Machine-learning estimates, not calculations

1. scandium dodecaboride (100) on Ti2AlC (0001): estimated r²SCAN+rVV10 work of separation per unit area 5.1 J/m^2
2. P63/mcm Ti5Si3(10-10) on P4/mbm Hf3Ge2(110): estimated r²SCAN+rVV10 work of separation per unit area 4 J/m^2
3. trinickel boride (010) on aluminum diboride (10-11): estimated r²SCAN+rVV10 work of separation per unit area 4.8 J/m^2
4. AlGaN2 (100) [wurtzite (11-20)] on yttrium scandate (110): estimated r²SCAN+rVV10 work of separation per unit area 2.7 J/m^2
5. interface between lead (001) and niobium carbide (001): estimated r²SCAN+rVV10 (remark: this method has passed no lab check, and failed one on pairs that react) interface separation energy 0.9 J/m^2
6. indium (110) on Ta3Al2C (100): estimated r²SCAN+rVV10 work of separation per unit area 2.5 J/m^2
7. lithium chloride (100) on strontium carbonate (101): estimated r²SCAN+rVV10 work of separation per unit area 0.4 J/m^2
8. Hf3Al3C5 (0001) on silver gallium sulfide (101): estimated r²SCAN+rVV10 (remark: this method failed a lab check: work of separation) work of separation per unit area 2.2 J/m^2
9. LaMg3 (111) on hexagonal molybdenum ditelluride (0001): estimated r²SCAN+rVV10 (remark: this method failed a lab check: work of separation) work of separation per unit area 0.9 J/m^2
10. tantalum hemicarbide (0001) on trigonal silica (10-10): estimated r²SCAN+rVV10 (remark: this method failed a lab check: work of separation) work of separation per unit area 3.5 J/m^2
11. nickel monoaluminide (110) on magnesium (10-11): estimated r²SCAN+rVV10 work of separation per unit area 2 J/m^2
12. Pt2Ge3 (100) on Ti2GaC (10-10): estimated r²SCAN+rVV10 work of separation per unit area 2.4 J/m^2
13. PtAl (111) on MgAl2C2 (0001): estimated r²SCAN+rVV10 (remark: this method failed a lab check: work of separation) work of separation per unit area 2.4 J/m^2
14. LaNi2 (110) on gadolinium orthogallate (100): estimated r²SCAN+rVV10 (remark: this method failed a lab check: work of separation) work of separation per unit area 2.2 J/m^2
15. Zr2Ni (110) on scandium monosulfide (100): estimated r²SCAN+rVV10 work of separation per unit area 1.9 J/m^2
16. triiron silicide (111) on lanthanum oxyfluoride (101): estimated r²SCAN+rVV10 (remark: this method failed a lab check: work of separation) work of separation per unit area 1.7 J/m^2
17. P63mc CdS(0001)A on P-62m CaAgAs(10-10): estimated r²SCAN+rVV10 work of separation per unit area 1.3 J/m^2
18. interface between copper (111) and Zr-terminated calcium zirconate (010): estimated r²SCAN+rVV10 (remark: this method failed a lab check: a work of adhesion's change between two substrates) interface separation energy 1.3 J/m^2
19. BaAg2 (121) on gallium antimonide (100): estimated r²SCAN+rVV10 (remark: this method failed a lab check: work of separation) work of separation per unit area 1.2 J/m^2
20. P42/nmc Nb4O5(100) on Pm-3m HoTl(110): estimated r²SCAN+rVV10 work of separation per unit area 3 J/m^2
21. P63/mmc SrCuAs(0001) on Fm-3m CsF(100): estimated r²SCAN+rVV10 work of separation per unit area 0.7 J/m^2
22. Cu3Sn (001) on diplatinum silicide (100): estimated r²SCAN+rVV10 work of separation per unit area 2.4 J/m^2
23. MgCu2 (100) on SrTl (111): estimated r²SCAN+rVV10 work of separation per unit area 1.8 J/m^2
24. TiIr3 (110) on Ti3B4 (001): estimated r²SCAN+rVV10 work of separation per unit area 4.9 J/m^2